Crystal, Space group, System, Theory, Remark, Result
non-crystalline Si0.58P0.23Ti0.13B0.06O2.085, -, -, ML-r2SCAN+rVV10, a learned potential made the glass, tensile modulus 59 GPa
Y2CTe, P63/mmc, (10-13) surface, an ML model of the study of adsorption in HSE06+D4 (starting from r2SCAN+rVV10's structures), -, "O* adsorption energy ΔE_ads (hybrid DFT, HSE06+D4) -2.1 eV"
In0.4375Al0.5625Sb/Al0.75Ga0.25Sb interface on GaSb(001), -, -, ML-HSE06 + spin-orbit coupling, this method failed a lab check, valence band offset of In0.4375Al0.5625Sb with respect to Al0.75Ga0.25Sb 0.2 eV
Pd7SnSi2, I4/mmm, (001) surface, ML-RPBE, -, H adsorption energy (RPBE) -0.1 eV
Sr5PuRu4O18, P2221, -, ML-r2SCAN, without LO-TO splitting, highest phonon wavenumber at q = 0 (without LO–TO splitting) 780 cm-1
scandium oxide, Pbcn, "O vacancy migration, ion charge: -2, path: the easiest", ML-r2SCAN on a learned potential's paths, -, activation energy for migration 0.8 eV
RhO2 on β-Ga2O3(-201), -, -, ML-r2SCAN with HSE06 band edges, this method failed a lab check, n-SBH 2.0 eV
IrSbP, P21/c, Si at the P position (Si_P), ML-r2SCAN with HSE06 band edges, further charges may be stable, (0/-) level relative to the valence band maximum 0.0 eV